formula	space group	system	method	remark	result
tetragonal ZnNi2Ti	P4/mmm	-	ML-DFT (r2SCAN)	-	lowest plasma frequency ωp 4.37 eV
hexagonal Ta7DyO19	P-6c2	-	ML-r2SCANh	-	ρ_calc 8.64 g/cm³
Bi4Nb4O15Cl2	P63/mmc	-	ML-r2SCAN shifted to the HSE06 gap	-	photon energy at which the direct absorption coefficient reaches 10 μm⁻¹ 4.33 eV
Sc3Ta2O6	I4/mmm	-	ML-DFT (r2SCAN)	-	reflectivity (633 nm) 41.4 %
Sr-terminated SrZrO3(010) (orthorhombic perovskite structure) with a V(110) overlayer	-	-	ML-r2SCAN+rVV10	this method failed a lab check	contact angle (CA) 121 deg
trigonal VNaS2	P-3m1	neutral vanadium vacancy, vanadium chemical potential at its upper limit	ML-DFT (r2SCAN)	-	total moment difference (final − initial) 0.83 μB
monoclinic CdCaTe2	Cm	-	ML-r2SCAN+rVV10 and r2SCAN	-	maximum thickness-mode electromechanical coupling coefficient k_t² 2.53 %
orthorhombic TaHfZr2O8	Cmmm	-	ML-r2SCAN+U	-	elastic modulus c11 465 GPa
Ca6Pt13Al4	Im-3m	-	ML-DFT (r2SCAN)	-	reflectivity (633 nm) 56.1 %
orthorhombic MoNb2Ti3As4	Amm2	-	ML-DFT (r2SCAN)	-	elastic anisotropy index Aᵁ 0.29
rhombohedral SrInRh3Te2	R-3m	-	ML-DFT (r2SCAN)	-	reflectance at the dip 38.1 %
tetragonal Ti2Er2O5S2	I4/mmm	-	ML-DFT (r2SCAN)	-	transverse acoustic velocity 3.38 km/s
tetragonal AuCo3	P4/mmm	-	ML-DFT (r2SCAN)	-	ε2^inter(0.5 eV) 75
tetragonal Zn5FeLa	P4/mmm	-	ML-DFT (r2SCAN)	-	cell volume per atom 18.1 Å³ per atom
InAlBr4	Pnma	-	ML-hybrid DFT (HSE06)	-	estimated Eg (direct) 4.32 eV
Hf2O(AsO4)2	C2/m	-	ML-r2SCAN shifted to the HSE06 gap	-	Abbe number (νd) 52.4